Crystal & Functional & Remark & Electron barrier height [eV] \\
\hline
La$_{0.6}$B$_{0.4}$O$_{1.5}$ on a Ge substrate & ML-r2SCAN with hybrid band edges & a learned potential made the glass; this method failed a lab check & 3.30 \\
Mg$_{0.7}$Ga$_{0.3}$O$_{1.15}$ on a GaN substrate & ML-r2SCAN with hybrid band edges & a learned potential made the glass; this method failed a lab check & 0.67 \\
B$_{0.6}$Sc$_{0.4}$O$_{1.5}$ on a MoTe$_{2}$ monolayer substrate & ML-r2SCAN with hybrid band edges & a learned potential made the glass; this method failed a lab check & 2.26 \\
amorphous Ti0.8Ca0.2O1.8 on 4H-SiC & ML-r2SCAN with hybrid band edges & a learned potential made the glass; this method failed a lab check & -0.39 \\
Ga$_{0.8}$Si$_{0.2}$O$_{1.16}$N$_{0.29}$ on a GaAs substrate & ML-r2SCAN with hybrid band edges & a learned potential made the glass; this method failed a lab check & 0.34 \\
Ga$_{0.5}$Si$_{0.5}$O$_{1.5}$N$_{0.17}$ on a 4H-SiC substrate & ML-r2SCAN with hybrid band edges & a learned potential made the glass; this method failed a lab check & 0.52 \\
Al$_{0.9}$Ba$_{0.1}$O$_{1.45}$ on a 4H-SiC substrate & ML-r2SCAN with hybrid band edges & a learned potential made the glass; this method failed a lab check & 0.97 \\
Ge$_{0.8}$Al$_{0.2}$O$_{1.9}$ on a MoS$_{2}$ monolayer substrate & ML-r2SCAN with hybrid band edges & a learned potential made the glass; this method failed a lab check & 0.89 \\